Estimates, from a fitted model

compound | ML-estimated enthalpy of formation [eV/atom]
U2GeH4S10 = -0.79
Zn3UN4 = -0.64
thorium zirconium oxide (ThZr2O6) = -3.92
Th-Ru compound ThRu = -0.51
neptunium iodide (NpI4) = -1.12
UTeS5 (#57) = -0.77
O6UW = -2.66
NaNpH2WO7 = -2.24
Np-Pt compound NpPt = -0.86
protactinium iodide (PaI5) = -1.01
vanadium protactinium oxide (VPaO5) (#14) = -3.12
americium arsenide (AmAs) = -1.46
protactinium boride (PaB) = -0.58
PaI4 (I41/amd) = -1.15
ThC3Br12N15Cl7 = -0.17
U-Ag compound UAg = 0.10
thorium lanthanum carbide (Th0.3La0.7C0.99) = -0.45
PuS2 = -1.86
Zr-Th compound ZrTh3 = -0.12
strontium plutonate (SrPuO3) = -3.45
protactinium(V) fluoride (PaF5) = -3.88
thorium uranium sulfide (Th5U3S8) (#166) = -1.96
Na4PuO5 = -2.34
Np-Pb compound Np5Pb3 = -0.26